formula & space group & functional & result \\
\hline
ZnBeSe2 & Cm & ML-r²SCAN & maximum energy harvesting figure of merit 0.2 GPa \\
Hf$_3$Zr$_3$CoBi$_2$ & P$\bar{6}$2m, no. 189 & ML-r²SCAN & spin polarization P of the electric current 20 % \\